O$_{8}$Sn$_{3}$Ti [Immm, #71], Ti-site Al, growth conditions most conducive to defect formation | ML-r2SCAN with HSE06 band edges (remark: further charges may be stable) | defect formation enthalpy with the Fermi energy at midgap: 0.52 eV
Ba$_{3}$Br$_{2}$Ge [C2/m, #12] | ML-DFT-HSE06 | estimated energy band gap: 0.52 eV